# Neural-network predictions for possibly hypothetical materials (not simulated directly)

LiSm2YTe5 (C2/c), Sm and Li on each other's sites, charge: 0 / ML-r2SCAN+rVV10 / total energy change on exchanging the positions of two nearby atoms 0.92 eV
CoSF (P42/mmc) / ML-r2SCAN / bulk modulus K 128 GPa
monolayer PdSe2 on Ag(111) / ML-r2SCAN+rVV10 with HSE06 band edges (remark: this method failed a lab check) / n-type Schottky barrier 0.72 eV
ZrMgTlCsO4 (P4/nmm) / ML-HSE06 / estimated Eg 3.22 eV
PbBi4O7 (Pmn21) / ML-r2SCAN / isotopically pure average lattice thermal conductivity at 300 K (r2SCAN, BTE) 1.13 W/m·K
F-43m ZnS(110) on I4/mmm La2O2Te(102) / ML-r2SCAN+rVV10 (remark: this method failed a lab check) / interfacial work of separation 0.55 J/m2
Dy2GeO5 (Pbam) / ML-r2SCAN (remark: without LO-TO splitting) / ω_max(Γ) 752 cm⁻¹
CdLiAs (P4/nmm), Li–Cd antisite pair, charge: 0 / ML-r2SCAN+rVV10 / total energy change on exchanging the positions of two nearby atoms 0.57 eV